Task: estimate the ML-r²SCAN+rVV10 with HSE06 band edges result for Mn$_{\mathrm{Mg}}$ in ordered Mg$_{0.5}$Cd$_{0.5}$Te (P$\bar{4}$m2) (growth conditions giving the lowest defect formation energy) (remark: further charges may be stable).
Answer: formation energy with the Fermi level at midgap -0.03 eV

Q: What does ML-HSE06 give for CrNi$_2$CuO$_6$ (R3)?
A: The predicted E$_g$ is 0.39 eV.

Q: What does ML-r2SCAN give for Na4CaOF4 (I4/mmm)?
A: The elastic shear modulus is 38.8 GPa.

Task: estimate the ML-r2SCAN result for Mo$_6$HfS$_{14}$Cl$_{12}$ (R$\bar{3}$m).
Answer: formation energy from the elements -1.08 eV/atom